Machine-learning estimates for real and hypothetical materials (not calculations)

film of In₂Ge₂O₇(010) on Ag₃AsSe₃(112̄0) | ML-r2SCAN+rVV10 with HSE06 band edges | valence-band offset (film minus the substrate) -3.07 eV
Gd₆ThAs₈ (space group No. 65) | ML-DFT-r2SCAN | B_0 75 GPa